ML estimates for known or invented materials:

Compound; Symmetry; Case; Theory; Remark; Result
manganese in platinum at 800 K; -; -; ML-r²SCAN; -; free energy of segregation to grain boundaries 0.1 eV
(Ca,Ga)O_x-inserted amorphous SiO2/HfO2 (inserted cations: 75% Ca, 25% Ga); -; -; ML-r²SCAN; "a learned potential made the glass; this method failed a lab check; the HfO2 is largely crystalline"; threshold shift -0.66 V
Ag2 Hg1 S4 Si1; I-42m; Li atom occupying a Hg lattice site (Li_{Hg}); ML-HSE06; further charges may be stable; transition level above valence band (0/-1) 0.1 eV
Cs3 O8 P2 Y1; P2_1; Cl atom occupying an O lattice site (Cl_{O}); ML-r2SCAN with HSE06 band edges; further charges may be stable; transition level above valence band (0/-1) 4.0 eV
Al1 Ge2 Sc1; Fm-3m; -; ML-r2SCAN+rVV10; -; shear modulus 25 GPa
I14 Ni3 P4; P2_1/c; -; ML-r²SCAN; -; shear modulus 5 GPa
CoSi2(111)–ML BiOI interface; -; -; ML-r2SCAN+rVV10 with HSE06 band edges; this method failed a lab check; electron barrier 0.1 eV
mercury in copper at 850 K; -; -; ML-r²SCAN; -; free energy of segregation to grain boundaries -0.5 eV
ScP–O-terminated diamond(111) interface; -; -; ML-r2SCAN with HSE06 band edges; this method failed a lab check; electron barrier 3.8 eV
Al2 S4 Sn1; I4; -; ML-r²SCAN; -; estimated band gap 2.5 eV
film of cubic CdF2(111) on cubic InP(100); -; -; ML-r2SCAN+rVV10 with HSE06 band edges; -; valence offset (film less substrate) -4.4 eV
Lu2 O5 Zn2; P4_2/m; Zn on the Lu site (Zn_{Lu}); ML-HSE06; further charges may be stable; transition level above valence band (+1/0) 0.2 eV